Machine-learning estimates, not calculations

ZB indium(III) phosphide, (Cl_i–N_P) defect complex by ML-predicted HSE06 (remark: shallow levels aren't counted) -> (+/-) charge transition level above the VBM 0.95 eV
Al2O3 (aluminum oxide) (space group C2/m), interstitial Te diffusion, θ-phase, +2 charge state by ML-estimated HSE06 -> migration barrier 0.83 eV